Machine-learning estimates for known or invented materials (not simulated directly):

ML-r2SCAN+U predicts that Na2Mn2Ga3Co2F19 (space group P-1) has an estimated bandgap energy of 3.54 eV.